Estimates for ideal, clean interfaces

Calculations on the ZnTe (110)/La2Zr2O7 (110) interface with estimated r2SCAN+rVV10 yield a work of separation of 0.48 J/m².

Calculations on Im-3m Li(111) on P-3m1 CaO2H2(0001) with estimated r2SCAN+rVV10 (remark: this method failed a lab check: work of separation) yield a work of separation of 0.61 J/m².

Calculations on the Ru2Si (010)/SiC (110) [F-43m] interface with estimated r2SCAN+rVV10 (remark: this method failed a lab check: work of separation) yield a work of separation of 3.8 J/m².

Calculations on the GaP (100)/Bi2MoO6 (100) interface with estimated r2SCAN+rVV10 yield a work of separation of 0.98 J/m².

With estimated r2SCAN+rVV10, we obtain for the ZrO2 (−111) (baddeleyite type)–Mo (110) interface (remark: this method failed a lab check: a work of adhesion's change between two substrates) a work of separation of 1.82 J/m².

With estimated r2SCAN+rVV10, we obtain for the Ni2Si (001)/GaSe (0001) [P63/mmc] interface (remark: this method failed a lab check: work of separation) a work of separation of 0.69 J/m².

Calculations on the Zr3O (10-11)/Ir4Si5 (001) interface with estimated r2SCAN+rVV10 yield a work of separation of 3.93 J/m².

With estimated r2SCAN+rVV10, we obtain for the LaSn3 (100)/SrF2 (111) interface (remark: this method failed a lab check: work of separation) a work of separation of 0.55 J/m².

With estimated r2SCAN+rVV10, we obtain for Pm-3m LaB6(111) on I4/mmm TaNi2(110) a work of separation of 2.99 J/m².

Calculations on the Ir (100)/YIr2 (110) interface with estimated r2SCAN+rVV10 yield a work of separation of 4.73 J/m².

Calculations on the ThNi2 (10-11)/Mg2Sn (110) interface with estimated r2SCAN+rVV10 (remark: this method failed a lab check: work of separation) yield a work of separation of 1.78 J/m².

Calculations on Cmcm ScGe2(010) on R-3m Bi(0001) with estimated r2SCAN+rVV10 yield a work of separation of 0.96 J/m².

With estimated r2SCAN+rVV10, we obtain for P4/mmm PdHg(101) on P41212 SiO2(100) (remark: this method failed a lab check: work of separation) a work of separation of 1.42 J/m².

With estimated r2SCAN+rVV10, we obtain for I-42d CuInS2(101) on Ibam Ba2ZnSb2(010) a work of separation of 0.83 J/m².

Calculations on the Ti2O (10-10)/ScB2 (11-20) interface with estimated r2SCAN+rVV10 yield a work of separation of 4.14 J/m².

With estimated r2SCAN+rVV10, we obtain for the RuO2 (110)/InSb (110) interface (remark: this method failed a lab check: work of separation) a work of separation of 1.26 J/m².

Calculations on the CaF2 (111)/Ca3GeO (110) interface with estimated r2SCAN+rVV10 yield a work of separation of 0.95 J/m².

With estimated r2SCAN+rVV10, we obtain for the Ni2Si (101)/GaSb (111)A interface (remark: this method failed a lab check: work of separation) a work of separation of 1.88 J/m².

With estimated r2SCAN+rVV10, we obtain for the TiAl3 (001)/Bi2Ir2O7 (111) interface a work of separation of 3.63 J/m².

Calculations on the MoB (001)/ZrNi3 (10-10) interface with estimated r2SCAN+rVV10 yield a work of separation of 5.07 J/m².

Calculations on the BaMoO3 (100)/SrO (100) interface with estimated r2SCAN+rVV10 (remark: this method failed a lab check: work of separation) yield a work of separation of 1.53 J/m².

With estimated r2SCAN+rVV10, we obtain for the GaAs (110)/B6As (10-11) interface a work of separation of 1.84 J/m².

With estimated r2SCAN+rVV10, we obtain for the spinel-structured MgGa2O4 (001)–Rh (111) interface (remark: this method failed a lab check: a work of adhesion's change between two substrates) a work of separation of 1.18 J/m².

With estimated r2SCAN+rVV10, we obtain for the V2GaC (0001)/HoTl (111) interface a work of separation of 2.96 J/m².